Crystal & Symmetry & Method & High-frequency dielectric constant ε$_{∞}$ \\
\hline
NaTaS$_{3}$ & C2/c & ML-r2SCAN and r2SCAN+rVV10 & 6.00 \\
AgCu$_{3}$S$_{2}$ & Ibam & ML-HSE06 & 6.91 \\